Estimates from a network trained on simulations for possibly hypothetical materials (not calculations).

When the junction between InAlAs (In content 31.25%) and AlGaSb (Al content 43.75%) (substrate: InP(001)) is calculated with ML-HSE06 + spin-orbit coupling (remark: this method failed a lab check), the VBO (first layer relative to the second layer) is -0.99 eV. When In0.9375Ga0.0625As0.9375Sb0.0625/Al0.5625Ga0.4375Sb on AlSb(001) is calculated with ML-HSE06 + spin-orbit coupling (remark: this method failed a lab check), the VBO (first layer relative to the second layer) is -0.22 eV. When the junction between AlAs and In0.5625Al0.1875Ga0.25As (substrate: Si0.75Ge0.25(001)) is calculated with ML-HSE06 + spin-orbit coupling (remark: this method failed a lab check), the VBO (first layer relative to the second layer) is -0.64 eV. We ran ML-HSE06 + spin-orbit coupling on In0.25Ga0.75As0.6875Sb0.3125/In0.375Al0.5625Ga0.0625As on InP(001) (remark: this method failed a lab check) and found that its VBO (first layer relative to the second layer) is 0.59 eV. We ran ML-HSE06 + spin-orbit coupling on the junction between InGaP (In content 43.75%) and AlAs0.3125P0.5Sb0.1875 (substrate: ZnSe(001)) (remark: this method failed a lab check) and found that its VBO (first layer relative to the second layer) is -0.14 eV. We ran ML-HSE06 + spin-orbit coupling on the junction between In0.5Al0.5As0.9375P0.0625 and GaP (substrate: Al0.75Ga0.25P(001)) (remark: this method failed a lab check) and found that its VBO (first layer relative to the second layer) is 0.53 eV. We ran ML-HSE06 + spin-orbit coupling on the junction between Si0.3125Ge0.65625Sn0.03125 and SiGe (Ge content 65.625%) (substrate: Si0.5Ge0.5(001)) (remark: this method failed a lab check) and found that its VBO (first layer relative to the second layer) is 0.12 eV. We ran ML-HSE06 + spin-orbit coupling on the junction between In0.5625Al0.25Ga0.1875As and InAlAs (In content 50%) (substrate: In0.625Al0.375As(001)) (remark: this method failed a lab check) and found that its VBO (first layer relative to the second layer) is 0.13 eV.